Machine-learning estimates, not calculations

Si-I, defect pair of a substitutional silver dopant and a substitutional palladium dopant by ML-predicted HSE06 hybrid DFT (remark: shallow levels aren't counted) -> (-/0) thermodynamic transition level below the conduction band edge 0.52 eV